Machine-learning estimates, not calculations

{"compound": "monoclinic HfO2", "system": "Na_i defect as a nearest neighbour of a single Ti atom replacing Hf", "method": "ML-predicted HSE06", "binding energy (Fermi level at the conduction band's bottom) [eV]": 0.76}
{"compound": "C", "space_group": "Fd-3m", "system": "Cu at a site normally held by C paired with the S_C substitutional defect at nearest-neighbour distance", "method": "ML-HSE06", "binding energy (positive if they attract) (Cu_C(-1) + S_C(+1) → Cu_C–S_C(0)) [eV]": 4.86}